Formula; Method; Remark; Valence offset (film less substrate) [eV]
Fm-3m Na2S(111) on R-3m RbNdS2(10-11); ML-r2SCAN+rVV10 with HSE06 band edges; 4f levels left out; 0.5
Pnma K2SO4(001) on P63/mmc BN(0001); ML-r2SCAN+rVV10 with HSE06 band edges; -; 0.1